Surrogate-model predictions

At the ML-predicted r²SCAN+rVV10 level, hexagonal Co(10-10)/mullite-type Bi2Al4O9(100) (remark: this method failed a lab check: work of separation) shows a work of separation of 0.56 J/m².

According to ML-predicted r²SCAN+rVV10, tetragonal Hf3Si2(100)/cubic RbBr(110) (remark: this method failed a lab check: work of separation) has a work of separation of 0.91 J/m².

At the ML-predicted r²SCAN+rVV10 level, orthorhombic PtGe2(110)/hexagonal Mo2GaC(0001) shows a work of separation of 3.68 J/m².

At the ML-predicted r²SCAN+rVV10 level, L12 CuAu3(110)/body-centered tetragonal In(101) shows a work of separation of 2.18 J/m².

At the ML-predicted r²SCAN+rVV10 level, bcc Ta(110)/α-MoGe2(001) shows a work of separation of 4.29 J/m².

According to ML-predicted r²SCAN+rVV10, a Be(0001)/Ti5Si3(10−10) (Mn5Si3 type) stack (remark: this method has passed no lab check, and failed one on pairs that react) has a work of separation of 3.15 J/m².

According to ML-predicted r²SCAN+rVV10, tetragonal Nb5Ge3(110)/rhombohedral InSe(0001) (remark: this method failed a lab check: work of separation) has a work of separation of 1.78 J/m².

According to ML-predicted r²SCAN+rVV10, MoSi2-type TaNi2(112)/bcc Nb(110) has a work of separation of 4.54 J/m².

At the ML-predicted r²SCAN+rVV10 level, a Sc(0001)/Pd2Si(10−11) (Fe2P type) stack (remark: this method has passed no lab check, and failed one on pairs that react) shows a work of separation of 3.68 J/m².

At the ML-predicted r²SCAN+rVV10 level, cubic Ir(110)/hexagonal MoSe2(0001) (remark: this method failed a lab check: work of separation) shows a work of separation of 1.47 J/m².

At the ML-predicted r²SCAN+rVV10 level, tetragonal HfSiS(001)/rhombohedral InF3(10-14) (remark: this method failed a lab check: work of separation) shows a work of separation of 1.31 J/m².

According to ML-predicted r²SCAN+rVV10, rhombohedral Ti2O3(11-20)/tetragonal RbAgO(110) (remark: this method failed a lab check: work of separation) has a work of separation of 0.44 J/m².

According to ML-predicted r²SCAN+rVV10, P63/mmc Ti(0001) on R-3m KNdTe2(10-11) (remark: this method failed a lab check: work of separation) has a work of separation of 1.18 J/m².

According to ML-predicted r²SCAN+rVV10, Fm-3m Au(110) on P6/mmm YGa2(10-11) has a work of separation of 2.53 J/m².

At the ML-predicted r²SCAN+rVV10 level, cubic VN(100)/Mn5Si3-type Y5Si3(0001) shows a work of separation of 1.63 J/m².

According to ML-predicted r²SCAN+rVV10, a Ni(111)/TaC(001) (rock salt type) stack (remark: this method has passed no lab check, and failed one on pairs that react) has a work of separation of 3.27 J/m².